Estimates, from a fitted model

For each compound: ML-estimated ΔH_f [eV per atom]; ML-estimated hardness [GPa]; ML-estimated thermal conductivity [W/(m K)]; ML-estimated volume per atom [Å³]; ML-estimated Debye temperature [kelvin]
K2CaSc2F10 -3.95, 2.4, 2.29, 14.61, 390
Si3IrO -0.86, 11, 14.4, 14.20, 400
PV3 -0.70, 12, 9.5, 12.65, 550
RbH2NO3 -0.88, 0.80, 0.97, 13.72, 220
magnesium pyrosulfate (MgS2O7) (P-1, No. 2) -1.91, 3.4, 3.14, 12.73, 430
Cu4Au (P42/m, No. 84) -0.05, 3.6, 193, 12.87, 280
BiH3 0.28, 1.1, 4.12, 16.32, 150
Ni3N2 0.03, 5.1, 28.5, 9.22, 460
TiRu2Se6 -0.72, 3.4, 4.66, 19.50, 250
La2Zr1.59Ce0.41O7 -3.84, 9, 2.46, 14.21, 470
C3Cl7 -0.14, 0.73, 2.18, 23.3, 170
Ca3AsO3 -2.71, 5.6, 2.60, 16.96, 440
NaC3 0.16, 3.2, 14.2, 14.27, 410
MgSi2 -0.03, 5.0, 15.0, 20.1, 460
Mn2Fe -0.04, 6.1, 13.6, 12.07, 440
CaSi3 -0.29, 6.1, 18.1, 18.84, 510
Y2Br7 -2.11, 0.63, 1.37, 34.4, 140
SeSb -0.23, 1.1, 1.03, 27.4, 190
PdPt2 -0.01, 0.75, 66, 14.90, 260
Rb4Pt6 (I-43d) -0.15, 2.0, 12.6, 26.4, 150
RbPrF4 (P-6, No. 174) -3.97, 1.7, 2.08, 16.31, 300
Ti0.61Ta0.39H1.5 -0.39, 7.6, 22.7, 8.32, 490
Co7.63Mo5.37 -0.04, 10, 13.6, 12.57, 430
Ti5Sn -0.26, 4.9, 4.54, 17.77, 350
RbSeBr5 (Pnma, No. 62) -0.73, 0.52, 0.469, 33.5, 120
InCo -0.03, 3.8, 25.4, 15.56, 300
Ir0.728Gd0.182Se2 -0.63, 4.7, 2.72, 20.2, 250
Ba3Ru2O7 -2.26, 6.8, 2.32, 14.72, 350
EuBi5 -0.38, 0.64, 8.4, 32.8, 110
GaTe3Br3Cl12 -0.79, 0.78, 0.495, 31.1, 140
Ni2CrGa -0.21, 2.9, 14.8, 12.02, 290
Ce5In9 (R-3m) -0.59, 2.2, 5.2, 27.7, 200